Estimates only: a machine-learned model predicted what each named method would give, and no value below is a calculation or measurement. Some random noise has been added.

For Na on Ge's site next to Sn on Si's site in zinc-blende SiGe (F-43m, an ordered alloy), the binding energy (positive if they attract) (between neutral defects) at the ML-estimated HSE06 level of theory is 1.03 eV.
What does ML-estimated r²SCAN give for the bulk-to-interface segregation energy of B on a host lattice site where Cr meets Ge(111) (remark: an idealized interface)? -0.61 eV.
The work of separation (relaxed, with the impurity staying on whichever surface gives the lower energy) that ML-estimated r²SCAN assigns to the Be(0001)/B-ended NbB₂(0001) stack with Si at an areal density of 13.7 nm^-2 between the layers (remark: not checked against measurements) is 1.19 J/m2.
Going by ML-estimated HSE06, the total binding energy (neutral cluster relative to all its separate neutral parts, positive if bound) for a vacant site bordered by two As and two P in substitutional positions in diamond-cubic Ge (Fd-3m) should be about 5.99 eV.
When Ni(001) deposited over Cl at 8.6 atoms per nm² on LiTaO₃(112̄0) (remark: not checked against measurements) is treated with ML-estimated r²SCAN, the relaxed film-substrate work of separation is 0.2 J/m2.
Question: For a film of Au(111) on Ni₂Si(210) with H at 6.4 atoms per nm² at the interface (remark: not checked against measurements), what is the work of separation (relaxed separated slabs minus the joined interface, per unit area, with the impurity on its preferred side) in ML-estimated r²SCAN? Answer: 1.3 J/m2.
For the defect in α-Ge made by adding Fe at an interstitial site to a monovacancy with one Sb substituted in its first shell, the trapping energy (energy released when the neutral cluster binds one more neutral interstitial) expected from ML-estimated HSE06 is about 3.6 eV.
Result for a complex of Ni at an interstitial site and In at a substitutional site (Niᵢ–In_Ge) in Ge, ML-estimated HSE06 level, binding energy (positive if they attract) (between neutral defects): 1.20 eV.
ML-estimated HSE06 puts the binding energy of the complex (energy released on pairing) for neutral pair from neutral constituents for the Y_Ga-Cr_i complex in 3C-GaP at about 0.4 eV.
